Learned estimates of DFT results for materials that may not exist.

ML-r2SCAN with HSE06 band edges run on silver scandium zirconium telluride (AgScZr₂Te₆) (P312), magnesium in an interstitial position (Mgᵢ), Δμ at the growth limit of lowest defect ΔHf (remark: further charges may be stable) finished: formation energy with Fermi level in mid gap = 0.91 eV